ML-r2SCAN gives a WSi2/CdZnTe2(110) Schottky junction an interfacial energy of 2.03 J/m^2.